Surrogate-model predictions

At the ML-estimated r2SCAN+rVV10 level, tetragonal Hf3Te2(001) covered by hexagonal Nb2GaC(0001) shows a work of separation (WoS) of 2.04 J m-2.
At the ML-estimated r2SCAN+rVV10 level, cubic BaSnO3(110) covered by hexagonal Os(0001) (remark: this method failed a lab check: work of separation) shows a work of separation (WoS) of 2.12 J m-2.
At the ML-estimated r2SCAN+rVV10 level, hexagonal MgTe(10-10) covered by rhombohedral MoB2(01-12) (remark: this method failed a lab check: work of separation) shows a work of separation (WoS) of 1.52 J m-2.
At the ML-estimated r2SCAN+rVV10 level, Mo(110) on VC(001) (rock salt structure) (remark: this method has passed no lab check, and failed one on pairs that react) shows an interfacial cleavage energy of 4.14 J m-2.
At the ML-estimated r2SCAN+rVV10 level, Ag(111) on LiCl(110) (rock salt structure) (remark: this method failed a lab check: a work of adhesion's change between two substrates) shows an interfacial cleavage energy of 0.44 J m-2.
At the ML-estimated r2SCAN+rVV10 level, cubic LaN(100) covered by orthorhombic SrRuO3(010) (remark: this method failed a lab check: work of separation) shows a work of separation (WoS) of 4.47 J m-2.
According to ML-estimated r2SCAN+rVV10, cubic Rh(100) covered by monoclinic TaSb2(001) has a work of separation (WoS) of 4.63 J m-2.
According to ML-estimated r2SCAN+rVV10, P6/mmm LaGa2(0001) on I-42d CuInTe2(110) (remark: this method failed a lab check: work of separation) has a work of separation (WoS) of 1.82 J m-2.
According to ML-estimated r2SCAN+rVV10, tetragonal FePt(001) covered by tetragonal TaAs(001) has a work of separation (WoS) of 4.92 J m-2.
At the ML-estimated r2SCAN+rVV10 level, Pm-3m TmTl(110) on P-3m1 SiTe2(0001) shows a work of separation (WoS) of 1.6 J m-2.
According to ML-estimated r2SCAN+rVV10, trigonal NiTe2(0001) covered by orthorhombic LaRh(010) has a work of separation (WoS) of 1.43 J m-2.
At the ML-estimated r2SCAN+rVV10 level, cubic Rh(110) covered by hexagonal Ti2AlN(10-10) shows a work of separation (WoS) of 3.36 J m-2.